Estimates, from a fitted model

Reminder to self: ML-estimated longitudinal sound speed of Pd2Se3 = 3.2 km s⁻¹.